compound	symmetry	system	theory	result
thallium sulfide (Tl2S5)	Pnma	at 300 kelvin	ML-DFT (r2SCAN)	median speed (heat carriers) 1.182 km/s
double perovskite Sr2MgWO6	I4/m	-	ML-DFT (r2SCAN)	vibrational free energy (298 K) 30 meV/atom